Surrogate-model predictions

With ML-estimated DFT-HSE06, we obtain for interstitial tantalum diffusion in bixbyite In$_2$O$_3$ (space group Ia-3) (q=+2) a migration barrier of 1.74 eV.

With ML-DFT-r2SCAN, we obtain for interstitial nitrogen diffusion in rocksalt MgO (space group Fm-3m) (q=+3) a migration barrier of 1.36 eV.

Calculations on interstitial vanadium diffusion in zincblende ZnTe (space group F-43m) (q=+1) with ML-DFT-r2SCAN yield a migration barrier of 0.96 eV.

Calculations on W migration by the interstitial mechanism in SrTiO3 (space group I4/mcm) (tetragonal, charge +4) with estimated DFT-r2SCAN yield a migration barrier of 2.67 eV.

With surrogate DFT-r2SCAN, we obtain for C migration by the vacancy mechanism in La2O3 (space group P-3m1) (hexagonal, on O's site, paired with a vacancy of O, charge -2) a migration barrier of 2.09 eV.

Calculations on interstitial potassium diffusion in diamond-cubic Ge (space group Fd-3m) (q=+1) with ML-predicted DFT-r2SCAN yield a migration barrier of 1.35 eV.

With ML-DFT-HSE06, we obtain for interstitial molybdenum diffusion in ordered zincblende InGaAs$_2$ (space group P-4m2) (q=+3) a migration barrier of 1.36 eV.

Calculations on interstitial iron diffusion in rutile GeO$_2$ (space group P4$_2$/mnm) (q=0) with estimated DFT-HSE06 yield a migration barrier of 0.32 eV.